Estimates, from a fitted model

For each compound: ML-estimated elastic constant C13 [GPa]; ML-estimated modulus of elasticity [gigapascals]; ML-estimated ΔH_f [eV per atom]; ML-estimated Debye temperature [kelvins]
Cr1 Hg2 O4: 41.6, 48.3, -1.29, 199
Ca1 H2 Se2 (space group P-3m1): 9.7, 26.1, -0.93, 207
Ru2 Si2 Zr1 (space group I4/mmm): 128, 256, -0.86, 419
Ag3 Dy1 Ga2 Te6: 32.0, 44.1, -0.53, 171
O11 Rb3 Si1 Ta3: 65, 158, -2.93, 387
Ti0.8Zr0.2B1.97 (space group P6/mmm): 103, 557, -1.08, 1120
I4 Li1 Sm1: 10.4, 21.5, -1.55, 133
La3 Pr1 Tl3: 33.6, 52, -0.49, 152